We used a machine-learned model to estimate what the named method would give for every value below; these are not calculations or measurements. Some random noise has been added.

If you need the pairing energy (isolated neutral defects minus neutral pair, positive if bound) for rutile SnO2 with Bi occupying one Sn site sitting right next to the Sn monovacancy, estimated HSE06 gives 2.25 eV.
For Te at a site normally held by O immediately neighbouring a single Au interstitial in bixbyite In2O3, we find the estimated HSE06 neutral complex binding energy to be 0.2 eV.
Next is TiO2(110) (rutile structure) covered first with 11.8 B atoms per square nanometre and then with Cu(111) (remark: not checked against measurements), where estimated r2SCAN puts the relaxed work of separation (impurity left on the energetically preferred surface) at 0.8 J/m².
If you need the pair binding energy (energy of the isolated neutral defects minus that of the neutral pair) for the first-neighbour pair formed by the F interstitial and an extra Cl atom between lattice sites in 4H-SiC, estimated HSE06 gives about 2.3 eV.
When GeO2 (P42/mnm) with As at a site normally held by O sitting right next to Sb substituting for O (remark: all defects neutral) is treated with estimated HSE06, the pairwise binding energy is 0.4 eV.
Within the estimated r2SCAN+rVV10 approximation, the relaxed work of separation for a film of Cr(110) on rock salt-type TiN(110) with Cl at an areal density of 7.9 nm^-2 at the interface (remark: this method has passed no lab check, and failed one on pairs that react) takes the value about 0.7 J/m².
Turning to a defect pair in SnO with interstitial Ta next to Pd at an interstitial site (remark: all defects neutral), the estimated HSE06 pairwise binding energy amounts to about 1.1 eV.
Our estimated HSE06 estimate of the binding energy (drop in energy from two distant neutral defects to one neutral pair) for one Ru atom in an interstitial position adjacent to Te occupying one P site in GaP (F-43m) is 0.01 eV.
Density functional theory with estimated r2SCAN puts the dopant segregation energy (best interface site relative to the semiconductor interior, negative if the interface is preferred) for the C interstitial at the interface of Re on Si(111) (remark: an idealized interface) at -2.08 eV.
When substitutional Sn on the Si site at the interface between Yb and Si(001) (remark: an idealized interface) is treated with estimated r2SCAN, the best-site segregation energy is -0.73 eV.
The relaxed work of separation (cost per unit area of detaching the film, with the impurity on the more favourable face) for La2O3(0001) (A-type sesquioxide structure) coated with Rh(001), with 6.5 Cl atoms per square nanometre at the boundary (remark: this method failed a lab check: a work of adhesion's change between two substrates), according to estimated r2SCAN+rVV10, is about 0.9 J/m².
Within the estimated HSE06 approximation, the pair binding energy for an extra Ta atom between lattice sites paired with substitutional As on the Ge site at nearest-neighbour distance in SiGe, ordered as zinc blende (the real alloy is random) (remark: all defects neutral) takes the value about 0.4 eV.
Q: What is the estimated HSE06 pair stabilization energy (energy saved by combining two neutral defects into a neutral complex) for F at an interstitial site and the H_i defect in adjacent positions in the GaAs (F-43m) lattice? A: about 1.6 eV.
The estimated r2SCAN value of the separation energy per unit area (after relaxation, impurity kept on the side that minimizes the energy) for a film of Mo(110) on V-ended V3Si(001) (A15 structure) with a sheet density of 1.1e15 Cl atoms per cm² at the interface (remark: not checked against measurements) is 1.4 J/m2.
